Estimated by a model fitted to DFT

cubic Fe$_{3}$O$_{4}$(110) grown on hexagonal TiB$_{2}$(10$\bar{1}$1) was studied in surrogate r2SCAN+rVV10, where its work of separation W$_{sep}$ equals 3.18 J m-2.
Within surrogate r2SCAN+rVV10, cubic MgAu(110) grown on hexagonal Hf$_{5}$Si$_{3}$(10$\bar{1}$1) is found to have a work of separation W$_{sep}$ of 2.34 J m-2.
Within surrogate r2SCAN+rVV10, body-centered cubic Li(100) grown on tetragonal Nb$_{4}$N$_{5}$(001) is found to have a work of separation W$_{sep}$ of 2.03 J m-2.
Within surrogate r2SCAN+rVV10, cubic LaCd(100) grown on orthorhombic TiSi(110) is found to have a work of separation W$_{sep}$ of 2.5 J m-2.
face-centered cubic Au(111) grown on rhombohedral NiS(11$\bar{2}$0) was studied in surrogate r2SCAN+rVV10, where its work of separation W$_{sep}$ equals 1.23 J m-2.
P6/mmm HfB2(11-20) on Cmc21 Bi2GeO5(100) was studied in surrogate r2SCAN+rVV10 (remark: this method failed a lab check: work of separation), where its work of separation W$_{sep}$ equals 3.16 J m-2.
Within surrogate r2SCAN+rVV10, Pc Ag2ZnSiO4(010) on Cm InGa3N4(010) [wurtzite (11-20)] is found to have a work of separation W$_{sep}$ of 1.33 J m-2.
Within surrogate r2SCAN+rVV10, body-centered cubic Nb(100) grown on hexagonal HfB$_{2}$(11$\bar{2}$0) is found to have a work of separation W$_{sep}$ of 4.6 J m-2.
Within surrogate r2SCAN+rVV10, tetragonal Mn$_{2}$Au(103) grown on orthorhombic MoP$_{2}$(010) is found to have a work of separation W$_{sep}$ of 2.16 J m-2.
cubic Ge(110) grown on monoclinic Al$_{2}$O$_{3}$(100) was studied in surrogate r2SCAN+rVV10, where its work of separation W$_{sep}$ equals 0.31 J m-2.
cubic ThN(100) grown on hexagonal Ta$_{4}$AlC$_{3}$(0001) was studied in surrogate r2SCAN+rVV10, where its work of separation W$_{sep}$ equals 2.34 J m-2.
orthorhombic Ir$_{2}$Si(001) grown on orthorhombic Rb$_{2}$S$_{3}$(100) was studied in surrogate r2SCAN+rVV10 (remark: this method failed a lab check: work of separation), where its work of separation W$_{sep}$ equals 1.51 J m-2.
trigonal Si$_{3}$N$_{4}$(10$\bar{1}$0) grown on rhombohedral LaAlO$_{3}$(10$\bar{1}$4) was studied in surrogate r2SCAN+rVV10, where its work of separation W$_{sep}$ equals 3.45 J m-2.
Within surrogate r2SCAN+rVV10, tetragonal Ti$_{5}$Si$_{4}$(101) grown on cubic Na$_{2}$S(110) (remark: this method failed a lab check: work of separation) is found to have a work of separation W$_{sep}$ of 1.01 J m-2.
Within surrogate r2SCAN+rVV10, hexagonal TaB$_{2}$(10$\bar{1}$1) grown on rhombohedral La$_{2}$GeI$_{2}$(0001) (remark: this method failed a lab check: work of separation) is found to have a work of separation W$_{sep}$ of 0.34 J m-2.
cubic SrTl(111) grown on cubic YPd$_{3}$(111) was studied in surrogate r2SCAN+rVV10, where its work of separation W$_{sep}$ equals 2.43 J m-2.
Within surrogate r2SCAN+rVV10, P63/mmc Zr3Al3C5(0001) on P63/mmc ZrNi3(10-10) is found to have a work of separation W$_{sep}$ of 3.43 J m-2.
hexagonal YB$_{2}$(11$\bar{2}$0) grown on cubic HgF$_{2}$(100) was studied in surrogate r2SCAN+rVV10 (remark: this method failed a lab check: work of separation), where its work of separation W$_{sep}$ equals 4.17 J m-2.
cubic LaSe(100) grown on ε-Cu$_{15}$Si$_{4}$(100) was studied in surrogate r2SCAN+rVV10, where its work of separation W$_{sep}$ equals 1.7 J m-2.
Within surrogate r2SCAN+rVV10, a film of TiN(001) on Pb-terminated PbTiO$_{3}$(100) (remark: this method failed a lab check: a work of adhesion's change between two substrates) is found to have a work of separation W$_{sep}$ of 0.66 J m-2.
Cmcm TiSi2(021) on R-3m RbDyO2(10-14) was studied in surrogate r2SCAN+rVV10 (remark: this method failed a lab check: work of separation), where its work of separation W$_{sep}$ equals 1.11 J m-2.
α-W(110) grown on α-Tl(10$\bar{1}$0) was studied in surrogate r2SCAN+rVV10, where its work of separation W$_{sep}$ equals 2.12 J m-2.
Within surrogate r2SCAN+rVV10, K₂PtCl₆(111) covered by BaAg₅(0001) (remark: this method failed a lab check: work of separation) is found to have a work of separation W$_{sep}$ of 1.18 J m-2.
P-3m1 MgAl2C2(0001) on F-43m BP(111)B was studied in surrogate r2SCAN+rVV10, where its work of separation W$_{sep}$ equals 2.13 J m-2.